Machine-learning estimates, not calculations

According to ML-HSE06, the Ni interstitial and one C atom in an interstitial position on neighbouring sites in α-quartz GeO2 (remark: shallow levels aren't counted) has a transition level for +2/+1 relative to the VBM of 2.86 eV.